Rough figures, taken from calculations and perturbed at random

approximate HSE06 run on 4H-SiC, complex of boron replacing a silicon atom and phosphorus replacing a silicon atom finished: binding energy (positive if they attract) (Fermi level at the conduction band's bottom) = 0.4 eV